Formula & Method & GB segregation free energy [eV] \\
\hline
manganese in aluminum at 850 K & ML-r²SCAN & -0.09 \\